Surrogate-model predictions

| Compound | Functional | Remark | Work of interfacial separation [J/m2] |
|---|---|---|---|
| P-31m Ta2N(0001) on Cmcm TlI(010) | ML-predicted r2SCAN+rVV10 | this method failed a lab check: work of separation | 1.19 |